According to ML-r2SCAN+rVV10 with HSE06 band edges, AlGa3N4(010) [wurtzite (11-20)] contacted by Ni3Sn4(100) (remark: this method failed a lab check) has a Schottky barrier to the valence band of 2.15 eV.
According to ML-r2SCAN+rVV10 with HSE06 band edges, SrTiO3(100) contacted by HgIn(01-12) (remark: this method failed a lab check) has a Schottky barrier to the valence band of 3.17 eV.